1. Ce$_2$TlCo$_2$WF$_{18}$ (R-3, rhombohedral): ML-r²SCAN+rVV10 effective mass of electrons 31 m_e
2. Y$_2$Te$_4$O$_{11}$ (C2/c, monoclinic): ML-r2SCAN meta-GGA effective mass of electrons 2.15 m_e
3. La$_3$PuO$_4$F$_4$ (Pmm2, orthorhombic): ML-r2SCAN meta-GGA effective mass of electrons 14.9 m_e
4. Y$_{27}$PN$_{26}$ (Fm-3m, cubic): ML-r2SCAN meta-GGA effective mass of electrons 0.253 m_e
5. C$_8$H$_9$F$_3$O (P-31c, trigonal): ML-r²SCAN+rVV10 effective mass of electrons 4.7 m_e
6. CsTaBr$_6$ (C2/c, monoclinic): ML-r²SCAN+rVV10 effective mass of electrons 2.40 m_e
7. GeMoO4 (P2/c): ML-r²SCAN+U effective mass of electrons 2.20 m_e
8. Mn2GeSe4 (Pnma): ML-r2SCAN meta-GGA effective mass of electrons 0.66 m_e
9. AlHfSbO$_6$ (P-31c, trigonal): ML-r2SCAN meta-GGA effective mass of electrons 0.58 m_e
10. Ba2SnOF6 (Cc): ML-r2SCAN meta-GGA effective mass of electrons 0.66 m_e
11. B$_3$Sb$_3$H$_9$N$_{15}$O$_4$ (P-1, triclinic): ML-r²SCAN+rVV10 effective mass of electrons 1.96 m_e
12. Ba3Au20Se3O12 (R-3): ML-r2SCAN meta-GGA effective mass of electrons 0.88 m_e